Rough figures, taken from calculations and perturbed at random

HfZrO4 (Pc), first-neighbour pair formed by N substituting for O and substitutional La on the Hf site, an ordered alloy
functional: approximate HSE06
binding energy of the 0 complex: 0.85 eV

quartz-type GeO2, nearest-neighbour pair of the Hf_Ge substitutional defect and substitutional P on the Ge site
functional: approximate HSE06
complex binding energy with E_F at mid-gap: 0.45 eV

zinc-blende CdTe (F-43m), Na at a site normally held by Cd as a nearest neighbour of Cl occupying one Te site
functional: approximate HSE06
energy lowering upon pairing, Cl_Te(+1) + Na_Cd(-1) → Cl_Te–Na_Cd(0): 0.63 eV

zinc-blende BAs, complex of substitutional Be on the B sublattice and C replacing an As atom
functional: approximate HSE06
remark: Be_B–C_As(0) may not be converged
binding energy for all-neutral constituents: 0.89 eV

wurtzite GaN, substitutional Sn on the Ga site and one O atom in place of a host N atom side by side
functional: approximate HSE06
binding energy (positive if they attract) (Fermi level at mid-gap): -0.63 eV

zinc-blende InP, complex of a nitrogen atom occupying a phosphorus site and nitrogen in place of one phosphorus atom
functional: approximate HSE06
binding energy (positive if they attract) (N_P(0) + N_P(0) → N_P–N_P(0)): -0.09 eV

zinc-blende GaAs (F-43m), complex of one Ga atom in place of a host As atom and a single As vacancy at nearest-neighbour separation
functional: approximate HSE06
remark: Ga_As–v_As can rearrange into a lower defect; v_As can rearrange into a lower defect
binding energy for Ga_As(-2) + v_As(+1) → Ga_As–v_As(-1): 0.85 eV

m-ZrO2, nearest-neighbor pair of interstitial H and Hf at a Zr site
functional: approximate HSE06
binding energy (positive if they attract) (Hf_Zr(0) + H_i(-1) → Hf_Zr–H_i(-1)): 0.54 eV

zinc-blende AlAs, As vacancy immediately neighbouring one H atom in an interstitial position
functional: approximate HSE06
complex binding energy, v_As(0) + H_i(-1) → v_As–H_i(-1): 1.59 eV

low quartz (SiO2), complex of carbon in place of one oxygen atom and germanium at a silicon site
functional: approximate HSE06
remark: C_O–Ge_Si(+2) has rearranged away from the named sites; C_O–Ge_Si can rearrange into a lower defect
binding energy of the +2 complex: 1.87 eV

hexagonal La2O3 (P-3m1), single O vacancy next to a vacant O site
functional: approximate HSE06
neutral binding energy: -0.77 eV

4H-SiC (P6_3mc, hexagonal), complex formed by vanadium substituting for Si and F at an interstitial site
functional: approximate HSE06
binding energy ((vanadium_Si-F_i)⁰ formed from vanadium_Si⁺ + F_i⁻, positive means attraction): 1.21 eV